Estimates, from a fitted model

# ML-estimated band gap [eV]; ML-estimated Young's modulus E [GPa]; ML-estimated indentation hardness [GPa]
hexagonal Yb₁.₁₁Fe₀.₈₉O₃ (P6₃cm) = 2.31 184 10
PtSSe = 0.85 78 2.1
Zn₀.₃Hg₀.₇Se = 0.47 48.9 0.68
Bi24AlO39 = 3.10 75 3.4
Br₃Cd₂Hg₃O₁₅V₄ = 2.58 56 2.9
CdN₂ = 2.19 74 3.8
trigonal SmCrTe₀.₂₅W₀.₇₅O₆ (P-31c) = 2.29 185 9
BaMn₅O₇ = 1.90 136 6.3
BrInRu₂Se₄ = 0.87 51 2.4
Si₀.₀₆B₄.₂₈Au₀.₅₂₈C₀.₁₃₂ = 1.91 311 22
Tl0.94Cs0.06Br = 2.88 21.8 0.16
HgIn₄Sb₄Se = 0.13 51 1.9
Ba5FO12P3 = 7.03 84 4.0
Ba₃MgO₄ = 4.45 97 4.8
P2ZnAgIn = 0.97 81 3.2
OPdS = 1.34 57 4.6
AsFO₅Sn₃ = 2.72 56 4.3
AgRbS₃Zr = 1.82 53 1.7
CsLu₀.₂₅In₀.₇₅Sn₂Se₆ = 1.87 29.1 1.6
Ba₃IrSe₇Ti = 0.74 54 2.6
tetragonal TbSbO₃.₉₅H₀.₀₅ (I4₁/amd) = 4.07 161 6.7
Cl₁₁FeLa₃ = 3.40 37.8 1.2
CdGeTl₀.₀₆Cu₁.₉₄S₄ = 1.98 74 3.1
Br₂Ca₃O₄Zn₂ = 4.33 82 3.1
cubic Bi₄Ge₂.₂₁Si₀.₇₉S₁₂ (I-43d) = 1.72 45.3 2.0
CoO₁₄S₂Tb₂Te₂ = 3.44 77 4.2
cubic Ge₃Li₂NiS₈ (Fd-3m) = 1.90 61 3.0
Ba₉Ge₃P₂ = 0.32 33.7 1.6
monoclinic B₅CdLuO₁₀ (P2₁/c) = 5.43 178 10
Ca3.4Lu0.6P3 = 1.49 87 4.2
AgNiO₄V = 2.09 101 5.3
Bi₃NaPbS₆ = 0.87 55 0.9